Formula	Space group	System	Functional	Remark	Result
In0.1875Al0.5Ga0.3125P/In0.1875Al0.8125As0.6875Sb0.3125 heterojunction, coherently strained to (001)-oriented GaAs	-	-	ML-HSE06 + SOC	this method failed a lab check	valence band lineup (In0.1875Al0.5Ga0.3125P measured from In0.1875Al0.8125As0.6875Sb0.3125) -0.87 eV
indium bismuth telluride (InBiTe3)	P-1	-	ML-HSE06	-	clamped-ion dielectric permittivity ε(∞) 12.7
zinc titanium oxide (Zn4Ti3O10)	Pbca	-	ML-r²SCAN	-	ε(0) 74
R-3m NaYS2(0001) on Fd-3m Ge(111)	-	-	ML-r2SCAN+rVV10 with HSE06 band edges	-	valence band lineup (NaYS2 measured from Ge) -0.71 eV
Ba-Mg-Ag compound BaMgAg2	P4/mmm	-	ML-r²SCAN	-	predicted E_g 0.00 eV
NaInP2S6	P21	-	ML-r²SCAN	-	E_form -0.65 eV per atom
Mg5Bi3O12	P-1	(1-12) surface	ML-r²SCAN	-	γ_surf 0.91 J m-2
amorphous 58.2TiO2·26.6Al2O3·15.2ZrO2	-	-	ML-r2SCAN+rVV10	a learned potential made the glass	E 141 GPa
Ge0.15625Si0.84375/Si0.75Ge0.125Sn0.125 heterojunction, coherently strained to (001)-oriented Si	-	-	ML-HSE06 + SOC	this method failed a lab check	valence band lineup (Si0.84375Ge0.15625 measured from Si0.75Ge0.125Sn0.125) -0.45 eV
Fm-3m NaI(100) on R-3m SrNiF6(11-20)	-	-	ML-r2SCAN+rVV10 with HSE06 band edges	-	valence band lineup (NaI measured from SrNiF6) 3.17 eV
bilayer TiCl2	-	-	ML-r2SCAN+rVV10	this method failed a lab check	interfacial work of separation 0.198 J m-2
β-Ga0.75Al1.25O3/β-Al1.25In0.5Ga0.25O3 heterojunction, coherently strained to (010)-oriented β-Ga2O3	-	-	an ML model of a dielectric-dependent hybrid + SOC	this method failed a lab check	valence band lineup (β-Al1.25Ga0.75O3 measured from β-Al1.25In0.5Ga0.25O3) 0.09 eV